Learned estimates of DFT results for possibly hypothetical materials

| compound | symmetry | system | method | formation enthalpy [eV] |
|---|---|---|---|---|
| Ti2ON2 | C2/m | neutral O vacancy, O-rich | ML-r²SCAN | 4.72 |
| ZnGeSe3 | Pnma | V_Se^0 center, Se-rich | ML-HSE06 | 1.36 |
| YCu3P3Pd | R3m | V_Y^0 center, Y-rich | ML-r²SCAN | 4.57 |
| KSmPdO3 | C2 | V_Pd^0 center, Pd-rich | ML-r²SCAN | 2.01 |